Machine-learning estimates.

Q: What does ML-r²SCAN shifted to the HSE06 gap give for orthorhombic KYb2F7 [Cmmm, No. 65]?
A: The RI at 589 nm (along c) is 1.41.

Q: What does ML-r²SCAN+rVV10 shifted to the HSE06 gap give for monoclinic C8H16CuF6N4O4V [P2/c, No. 13]?
A: The RI at 589 nm (along c) is 1.64.

Q: What does ML-r²SCAN shifted to the HSE06 gap give for tetragonal CdGa2S4 [I-4, No. 82]?
A: The RI at 589 nm (along c) is 2.40.

Q: What does ML-r²SCAN+rVV10 shifted to the HSE06 gap give for rhombohedral ThHTeI [R3m, No. 160]?
A: The RI at 589 nm (along c) is 2.81.

Task: estimate the ML-r²SCAN+U shifted to the HSE06 gap result for orthorhombic K3Rb4Li2Ce3Br18 [Cmm2, No. 35].
Answer: RI at 589 nm (along c) 1.66

Q: What does ML-r²SCAN shifted to the HSE06 gap give for BaCaZnN2 [I4mm]?
A: The RI at 589 nm (along c) is 3.15.

Task: estimate the ML-r²SCAN shifted to the HSE06 gap result for tetragonal K2BeAuH6 [I4/mmm, No. 139].
Answer: RI at 589 nm (along c) 2.12

Q: What does ML-r²SCAN+U shifted to the HSE06 gap give for hexagonal CeU4Ir3Br18Cl6 [P-6, No. 174]?
A: The RI at 589 nm (along c) is 2.20.

Q: What does ML-r²SCAN+rVV10 shifted to the HSE06 gap give for rhombohedral Na2MgCaBr6 [R3, No. 146]?
A: The RI at 589 nm (along c) is 1.79.

Q: What does ML-r²SCAN shifted to the HSE06 gap give for orthorhombic Y3CuO5 [Pbam, No. 55]?
A: The RI at 589 nm (along c) is 2.02.

Q: What does ML-r²SCAN shifted to the HSE06 gap give for monoclinic SrTiO3 [Pm, No. 6]?
A: The RI at 589 nm (along c) is 2.24.

Q: What does ML-r²SCAN shifted to the HSE06 gap give for trigonal BiGa12H12 [P31c, No. 159]?
A: The RI at 589 nm (along c) is 3.10.